Output of a DFT surrogate for known or invented materials (not calculations):

Compound, Symmetry, System, Functional, Remark, Result
"a-Nb–Zr–O (23.5 at.% Nb, 5.9 at.% Zr and 70.6 at.% O)", -, -, ML-r²SCAN, a learned potential made the glass, static dielectric constant 23.4
Al₀.₁₂₅Ga₀.₈₇₅As/In₀.₁₈₇₅Al₀.₈₁₂₅As grown on GaAs(001), -, -, ML-HSE06+SOC, this method failed a lab check, electron barrier from the first layer into the second 0.07 eV
LiSmAg₂P₂, P3̄m1, -, ML-r²SCAN, -, plasma frequency 1.14 eV
Ce₄PuHfN₈, Pbam, -, ML-r²SCAN, -, mean electron mass 10.9 m_e
MgMoO₄, P2/c, Hᵢ center, "an ML model of the study of a defect (r2SCAN, against HSE06's band edges)", further charges may be stable, "defect's formation energy in mid-gap, under the growth that favours it -0.57 eV"
ZnGeO₃, R3c, N_O center, ML-r2SCAN with HSE06 band edges, further charges may be stable, transition level above valence band (+1/0) 0.99 eV
Sc4GaS3, R-3m, "neutral S vacancy, S-rich", ML-r2SCAN+rVV10, -, defect formation energy 4.66 eV
a-Ge₂Nb₂O₉ on GaN, -, -, ML-r2SCAN with hybrid band edges, a learned potential made the glass; this method failed a lab check, electron barrier 1.14 eV
amorphous Ag91Zn9 oxide, -, -, ML-r2SCAN+rVV10, a learned potential made the glass, Young's modulus 58 GPa
(114)-oriented Hf₂Si₃ surface, I4̄m2, -, ML-r2SCAN+rVV10, -, surface energy 1.99 J/m2
ZrCoNi2P, P4/m, (100) surface, ML-RPBE, -, adsorption energy of H by RPBE -0.80 eV
Pb₂FeNbO₆, R3, -, ML-r2SCAN+U, -, bulk modulus 103 GPa
SrMgNiZn₂, Imm2, -, ML-r²SCAN, -, energy of formation -0.15 eV/atom
"a-GaNH (atomic ratio Ga:N:H = 53:21:26, mass density 2.412 g cm⁻³)", -, -, ML-r2SCAN+rVV10, a learned potential made the glass, formation energy -0.15 eV/atom
CsLuHfGaPO₈, P2/m, -, ML-HSE06, -, estimated band gap 5.50 eV
Zr₁₁Ti₈Te₁₁, P4/mnc, -, ML-HSE06, -, estimated band gap 0.00 eV
GaInW2O8, P-3m1, "(10-12) surface, from the bulk band edges", ML-r2SCAN+U, -, ionization energy 7.14 eV
TaMo/a-SiO₂ interface, -, -, ML-r²SCAN, a learned potential made the glass; this method failed a lab check, effective work function 4.01 eV
Ca2PtCu3Sn4, P-4m2, -, ML-r²SCAN, -, shear modulus 20.6 GPa
(100)-oriented ZnTe surface, -, -, ML-r²SCAN, -, ionization energy 5.34 eV
"a-Zr–Sc–O–N (20.8 at.% Zr, 20.8 at.% Sc, 29.2 at.% O and 29.2 at.% N)", -, -, ML-r2SCAN with HSE06's shift, a learned potential made the glass; this method failed a lab check, estimated Tauc gap 3.09 eV
P6/mmm YGa2(11-20) on P-3m1 Ge2As2Te5(0001), -, -, ML-r2SCAN+rVV10 with HSE06 band edges, this method failed a lab check, electron barrier 0.01 eV
C₂₆H₃₂N₂O₁₃, C2, -, ML-r2SCAN+rVV10, -, energy of formation -0.40 eV/atom
amorphous Ta36Al30Si17La17 oxide, -, -, ML-r²SCAN, a learned potential made the glass, formation energy -3.16 eV/atom
FrBi(CO₃)₂, C2/c, -, ML-r²SCAN, -, shear modulus 13.4 GPa
BiSbSe₄, Cm, -, ML-r2SCAN+rVV10, -, shear modulus 15.0 GPa
Pr₄ZnSe₃, P321, -, ML-r2SCAN+rVV10, -, shear modulus 35.5 GPa
LiI(100)/BaSnF₆(011̄2) junction, -, -, ML-r2SCAN+rVV10 with HSE06 band edges, -, valence offset (film less substrate) 5.15 eV
Nb2Ga3, P4/m, -, ML-r²SCAN, -, bulk modulus 148 GPa
Fm-3m NaI(100) on I-42d CuGaS2(101), -, -, ML-r2SCAN+rVV10, this method failed a lab check, work of separation 0.30 J/m²
Ti₂CCl₂/monolayer ZrS₃ junction, -, -, ML-r2SCAN+rVV10 with HSE06 band edges, this method failed a lab check, electron barrier 0.23 eV
Cu₃Sb₄Te₈, P4/n, -, ML-r2SCAN+rVV10, -, energy of formation -0.05 eV/atom